{"compound": "(010)-oriented orthorhombic BaNi2Ge surface", "space_group": "Pmmn", "method": "ML-DFT (r2SCAN)", "surface energy per unit area [J m-2]": 1.06}
{"compound": "Sc2Mg2PdRh2Y", "space_group": "P-4m2", "system": "(112) surface", "method": "ML-DFT (r2SCAN)", "work function [eV]": 3.56}
{"compound": "junction between β-(AlxIn1−x)2O3 (x = 0.75) and β-Ga2O3 on β-AlIn0.5Ga0.5O3(010)", "method": "an ML model of a dielectric-dependent hybrid + SOC", "remark": "this method failed a lab check", "valence-band offset (first layer minus the second layer) [eV]": -0.27}
{"compound": "melt-quenched amorphous Y4B", "method": "ML-DFT (r2SCAN)", "remark": "a learned potential made the glass", "material density [g/cc]": 4.42}
{"compound": "rhombohedral SrAl4As4Te", "space_group": "R3m", "system": "V_As center", "method": "ML-r2SCAN+rVV10 with HSE06 band edges", "remark": "further charges may be stable", "(0/−1) thermodynamic transition level above the valence band edge [eV]": 1.02}
{"compound": "ZrO2–crystalline Ta3Ga interface", "method": "ML-DFT (r2SCAN)", "remark": "a learned potential made the glass; this method failed a lab check", "effective work function of the metal on the dielectric [eV]": 3.73}
{"compound": "largely disordered Mo3Zr on amorphous Al2O3", "method": "ML-DFT (r2SCAN)", "remark": "a learned potential made the glass; this method failed a lab check", "effective work function of the metal on the dielectric [eV]": 3.89}
{"compound": "monoclinic Ba4Sc2O7", "space_group": "P21/c", "system": "V_Sc center, at the defect's most favorable μ limit", "method": "ML-r2SCAN with HSE06 band edges", "remark": "further charges may be stable", "ΔHf (EF = E_VBM + Eg/2) [eV]": 1.25}
{"compound": "monoclinic Ti3Hg2TeSeS6", "space_group": "P2", "system": "Se_i center", "method": "ML-r2SCAN with HSE06 band edges", "remark": "further charges may be stable", "(+1/0) thermodynamic transition level above the valence band edge [eV]": 0.43}
{"compound": "(120)-oriented orthorhombic AgScO2 surface", "space_group": "Pna21", "method": "ML-DFT (r2SCAN)", "surface energy per unit area [J m-2]": 0.97}
{"compound": "tetragonal La3Si9Ru3Rh7", "space_group": "P4", "method": "ML-hybrid DFT (HSE06)", "predicted bandgap energy [eV]": 0.00}
{"compound": "trigonal LaScPd2Ga2", "space_group": "P-3m1", "system": "V_La^0 center, La-rich chemical potentials", "method": "ML-DFT (r2SCAN)", "formation enthalpy [eV]": 3.55}